Estimates for ideal, clean interfaces

Within ML-r²SCAN+rVV10, a MgNb2O6(100)/WSe2(0001) junction is found to have a work of separation of 0.4 J/m².
a NbB2(10-11)/Ni3Ge(110) junction was studied in ML-r²SCAN+rVV10, where its work of separation equals 4.3 J/m².
a SrGa2Te4(010)/HfSiO4(100) junction was studied in ML-r²SCAN+rVV10, where its work of separation equals 0.7 J/m².
Within ML-r²SCAN+rVV10, P-3m1 Sb2Te(0001) on P4/mmm CoPt(100) is found to have a work of separation of 2.2 J/m².
Within ML-r²SCAN+rVV10, a Tm(0001)/RbSmS2(0001) junction (remark: this method failed a lab check: work of separation) is found to have a work of separation of 0.3 J/m².
a LaTe(100)/Ni5Ge3(110) junction was studied in ML-r²SCAN+rVV10, where its work of separation equals 1.9 J/m².
a Hf(0001)/PtGe2(110) junction was studied in ML-r²SCAN+rVV10, where its work of separation equals 3.4 J/m².
Within ML-r²SCAN+rVV10, an Y5Si3(0001)/TaSi2(0001) junction is found to have a work of separation of 2.9 J/m².
Within ML-r²SCAN+rVV10, an YMg(100)/WC(10-10) junction is found to have a work of separation of 3.8 J/m².
Within ML-r²SCAN+rVV10, a Ta2C(01-11)/Gd2O3(110) junction (remark: this method failed a lab check: work of separation) is found to have a work of separation of 2.4 J/m².
Within ML-r²SCAN+rVV10, I4/mcm Co2B(110) on C2/c SrSiO3(10-1) (remark: this method failed a lab check: work of separation) is found to have a work of separation of 1 J/m².
a Ca2SnO4(010)/cubic GaN(110) junction was studied in ML-r²SCAN+rVV10, where its work of separation equals 2.3 J/m².